Please note that all values here are machine-learned estimates of the indicated method's results, not actual calculations or measurements. Some random noise has been added.

The estimated r2SCAN segregation energy per dopant atom for the S_Ge substitutional defect where TaPd3 (relaxed from COD 1523443) meets Ge(111) (remark: an idealized interface) is -2.3 eV.
The estimated r2SCAN number for the work of separation of Ir(111) in contact with RuO2(110) (rutile structure) across an interface containing F impurities at 7.7e14 cm⁻² (remark: not checked against measurements) is about 0.8 J/m2.
For one Cl atom in an interstitial position where Pd (fcc) meets Si(111) (remark: an idealized interface), the estimated r2SCAN segregation energy (energy change on moving the dopant from inside the semiconductor to its most stable interface site) is about -2.8 eV.
System: Ni(001)/HfO2(001) (baddeleyite structure) with 11.4 atoms of Mg per square nanometre between film and substrate (remark: not checked against measurements); functional: estimated r2SCAN; separation energy per unit area (after relaxation, impurity kept on the side that minimizes the energy): 1.1 J/m².
For a system consisting of the first-neighbour pair formed by a single Sb atom replacing S and Hf at an interstitial site in bulk 2H-WS2, the estimated HSE06 binding energy (cost of moving the two defects far apart, all species neutral) is 0.59 eV.
